Machine-learning estimates, not calculations

Q: What does estimated HSE06 give for the C_N-Si_B pair in bulk hexagonal BN?
A: The binding energy (positive if they attract) (C_N(0) + Si_B(+1) → C_N–Si_B(+1)) is 0.16 eV.

Task: estimate the ML-estimated HSE06 result for the K interstitial with Mg substituting for Al as its nearest neighbour in wurtzite AlN.
Answer: association energy for Mg_Al(0) + K_i(+1) → Mg_Al–K_i(+1) 0.38 eV

Task: estimate the ML-predicted HSE06 result for S occupying one O site and substitutional Se on the O site side by side in theta-Al2O3.
Answer: complex binding energy, S_O(+1) + Se_O(+1) → S_O–Se_O(+2) 1.28 eV

Q: What does surrogate HSE06 give for C on Ge's site next to Na on Ge's site in α-quartz GeO2 (P3121)?
A: The binding energy evaluated at the host's own trapped hole's level is 1.05 eV.

Task: estimate the ML-estimated HSE06 result for Si on O's site next to interstitial Li in HfO2 (Pca21) (remark: shallow levels aren't counted).
Answer: ε(+7/+5) measured down from the conduction band edge 4.05 eV

Task: estimate the ML-estimated HSE06 result for the first-neighbour pair formed by substitutional Bi on the Si site and the Na_i defect in silicon.
Answer: binding energy (positive if they attract) (between neutral defects) 0.18 eV

Q: What does ML-r2SCAN give for vacancy-assisted F on As sites (with V_As), q = -1 in GaAs (zinc-blende)?
A: The hopping barrier for long-range diffusion is 2.58 eV.

Q: What does ML-estimated r2SCAN give for interstitial Sc carrying total charge +3 in ZnSe (zinc-blende)?
A: The rate-limiting migration barrier is 1.33 eV.

Task: estimate the surrogate HSE06 result for Al on Sn's site next to Ca on Sn's site in rutile SnO2 (P42/mnm).
Answer: binding energy, neutral complex from neutral partners 1.18 eV

Q: What does ML-estimated HSE06 give for Cl at an interstitial site immediately neighbouring N occupying one C site in cubic diamond (C) (remark: shallow levels aren't counted)?
A: The ε(+2/+1) above the valence band maximum is 0.64 eV.

Task: estimate the estimated r2SCAN result for substitutional Pd on the Rh sublattice diffusing with a Rh vacancy in Rh (Fm-3m) (fcc).
Answer: migration energy 1.82 eV

Task: estimate the ML-HSE06 result for a nearest-neighbor pair of a Zn atom occupying a Si site and Be replacing a Si atom in 4H-SiC.
Answer: charge-neutral pair binding energy 0.51 eV

Q: What does estimated HSE06 give for the nearest-neighbour pair of the In-on-Hf substitution and one Ti atom in place of a host Zr atom in Hf0.5Zr0.5O2 in hafnia's polar orthorhombic form, with Hf and Zr in alternate (001) planes?
A: The binding energy with pair and constituents neutral is 0.21 eV.

Q: What does ML-predicted r2SCAN give for the W interstitial carrying total charge 0 in CdTe (F-43m) (zinc-blende)?
A: The migration barrier is 0.92 eV.

Task: estimate the ML-predicted HSE06 result for Li on Ga's site next to Nb on Ga's site in wurtzite GaN (P63mc).
Answer: binding energy (Fermi level at the conduction band's bottom) 0.81 eV

Task: estimate the estimated HSE06 result for a beryllium atom at an interstitial site beside a gallium atom occupying a magnesium site in rock-salt MgO.
Answer: binding energy when E_F lies at the valence band's top -0.74 eV